Machine-learning estimates for real and hypothetical materials:

We ran ML-DFT (r2SCAN) on Rh2IrAu (P4/mmm, tetragonal) and found that its R(633 nm) is 78.2 %.

We ran ML-DFT (r2SCAN) on TiCo5Al4 (P4/mmm, tetragonal) and found that its R(633 nm) is 47.4 %.

We ran ML-DFT (r2SCAN) on Ca3Mn7Sn4Pd9Au2 (P-3, trigonal) and found that its R(633 nm) is 56.1 %.

We ran ML-DFT (r2SCAN) on LuAlCu3Rh7S6 (Ibam, orthorhombic) and found that its R(633 nm) is 49.6 %.

When Ca2Au3Y4Ga (P-4m2, tetragonal) is calculated with ML-DFT (r2SCAN), the R(633 nm) is 56.3 %.

We ran ML-r2SCAN+rVV10 on Se5As2Te4 (P4_2/mmc, tetragonal) and found that its R(633 nm) is 65.8 %.

We ran ML-DFT (r2SCAN) on Sr2Ir3Zn4Hf (P-4m2, tetragonal) and found that its R(633 nm) is 55.7 %.

When SrMgRh (Pnma, orthorhombic) is calculated with ML-DFT (r2SCAN), the R(633 nm) is 56.3 %.

When Ta2RhSe6 (C2/m) is calculated with ML-r2SCAN+rVV10, the R(633 nm) is 35.2 %.

When LaMg24Al3Zn3Cu6 (P-31m) is calculated with ML-DFT (r2SCAN), the R(633 nm) is 78.6 %.

We ran ML-r2SCAN+rVV10 on CuHfGeSe3 (Pmma, orthorhombic) and found that its R(633 nm) is 38.0 %.

We ran ML-DFT (r2SCAN) on Hf4Co4Ge7 (I4/mmm, tetragonal) and found that its R(633 nm) is 47.8 %.

When Cu3MnFe4O12 (Im-3, cubic) is calculated with ML-r2SCAN+U, the R(633 nm) is 25.6 %.

When Hf4GaSnC2 (P1, triclinic) is calculated with ML-DFT (r2SCAN), the R(633 nm) is 50.5 %.

We ran ML-DFT (r2SCAN) on Pb4HfSb3O13 (R3m, rhombohedral) and found that its R(633 nm) is 11.8 %.

We ran ML-DFT (r2SCAN) on TaAl3Ga2 (P4/mmm, tetragonal) and found that its R(633 nm) is 62.9 %.

When LaCu4Ge2 (Cmmm, orthorhombic) is calculated with ML-DFT (r2SCAN), the R(633 nm) is 52.6 %.

We ran ML-r2SCAN+rVV10 on Mg4Al (Immm, orthorhombic) and found that its R(633 nm) is 88.3 %.

When ZrRh6Ga5 (Immm, orthorhombic) is calculated with ML-DFT (r2SCAN), the R(633 nm) is 47.7 %.

We ran ML-DFT (r2SCAN) on Pd12SnBi3 (P4/mmm, tetragonal) and found that its R(633 nm) is 66.8 %.

We ran ML-DFT (r2SCAN) on Ho3Al5Ni3Os2Ru2 (C2/c) and found that its R(633 nm) is 56.5 %.

We ran ML-DFT (r2SCAN) on CaAgRh (C2/m, monoclinic) and found that its R(633 nm) is 56.9 %.

When MgPdSi3 (P2/m, monoclinic) is calculated with ML-DFT (r2SCAN), the R(633 nm) is 47.1 %.

We ran ML-DFT (r2SCAN) on ZrRu4Ga3 (R-3m, rhombohedral) and found that its R(633 nm) is 42.6 %.